Surrogate-model predictions

{"compound": "P-4m2 AlInP2(001) [zincblende (100)] on Fm-3m Li2Te(111)", "method": "ML-r2SCAN+rVV10", "work of separation [J/m²]": 0.79}
{"compound": "cubic ScSb(100) on a cubic TaC(100) substrate", "method": "ML-r2SCAN+rVV10", "work of separation [J/m²]": 1.03}
{"compound": "cubic FeSi(100) on a cubic LiBr(100) substrate", "method": "ML-r2SCAN+rVV10", "work of separation [J/m²]": 0.59}
{"compound": "TaN(10-10) [P-6m2] on a β′-TaRu(101) substrate", "method": "ML-r2SCAN+rVV10", "work of separation [J/m²]": 3.27}
{"compound": "perovskite SrBiO3(010) on a cubic BAs(110) substrate", "method": "ML-r2SCAN+rVV10", "work of separation [J/m²]": 2.33}
{"compound": "hexagonal Nb5N6(0001) on a rhombohedral Bi3Se4(0001) substrate", "method": "ML-r2SCAN+rVV10", "work of separation [J/m²]": 1.8}
{"compound": "hexagonal Si3N4(0001) on a rhombohedral Ba2NF(0001) substrate", "method": "ML-r2SCAN+rVV10", "work of separation [J/m²]": 2}
{"compound": "orthorhombic Nb5B6(010) on a β-Ag2MoO4(110) substrate", "method": "ML-r2SCAN+rVV10", "remark": "this method failed a lab check: work of separation", "work of separation [J/m²]": 2.95}
{"compound": "ε-Cu15Si4(110) on a cubic LaCd(110) substrate", "method": "ML-r2SCAN+rVV10", "work of separation [J/m²]": 2.53}
{"compound": "fcc Co(110) on a η′-Cu6Sn5(001) substrate", "method": "ML-r2SCAN+rVV10", "work of separation [J/m²]": 3.11}
{"compound": "D022 NbGa3(101) on a tetragonal NbAs(001) substrate", "method": "ML-r2SCAN+rVV10", "work of separation [J/m²]": 4.12}
{"compound": "cubic PtAl(111) on a rhombohedral KErS2(0001) substrate", "method": "ML-r2SCAN+rVV10", "remark": "this method failed a lab check: work of separation", "work of separation [J/m²]": 0.53}
{"compound": "cubic LuRh2(100) on a rhombohedral LaAlO3(01-12) substrate", "method": "ML-r2SCAN+rVV10", "remark": "this method failed a lab check: work of separation", "work of separation [J/m²]": 2.9}
{"compound": "tetragonal CuAu(101) on a fcc Pt(110) substrate", "method": "ML-r2SCAN+rVV10", "work of separation [J/m²]": 3.32}
{"compound": "cubic YB12(100) on a cubic SrO(100) substrate", "method": "ML-r2SCAN+rVV10", "remark": "this method failed a lab check: work of separation", "work of separation [J/m²]": 1.74}
{"compound": "scheelite-type CaZnF4(112) on a rhombohedral MgCO3(10-14) substrate", "method": "ML-r2SCAN+rVV10", "work of separation [J/m²]": 0.86}